Throughout this document, values are a machine-learned model's estimates of what the named functional would produce, not calculations or measurements. Some random noise has been added.

Result for an interstitial Zn atom located at the Si(001)/RhGe (MnP type) boundary (remark: an idealized interface), estimated r2SCAN meta-GGA level, best-site segregation energy: -2.2 eV.
Q: What is the estimated r2SCAN meta-GGA interfacial segregation energy for the ZrGe/SiGe(110) heterointerface hosting an extra Cl atom between lattice sites (remark: an idealized interface)? A: -2.03 eV.
The entry for the ZrNi₃/Si(001) heterointerface hosting an interstitial Mo atom (remark: an idealized interface) records the estimated r2SCAN meta-GGA bulk-to-interface segregation energy as -2.08 eV.
Note on Bi on a host lattice site at the buried interface of PdGe-covered Si(111) (remark: an idealized interface): segregation energy (negative when the best interface site is more stable than a site inside the semiconductor) with estimated r2SCAN meta-GGA is -1.0 eV.
For the best-site segregation energy for an interstitial Zn atom at the junction of a-Tm₀.₇Al₀.₃O₀.₉₁N₀.₃₉ and SiGe₃(001) (remark: an idealized interface; a learned potential made the glass), the estimated r2SCAN meta-GGA value is about -3.9 eV.
According to estimated r2SCAN meta-GGA, the segregation energy (dopant energy at the best interface site minus that inside the semiconductor) for an interface between La (fcc) and Si(110) containing N substituting for Si (remark: an idealized interface) equals about -3.42 eV.
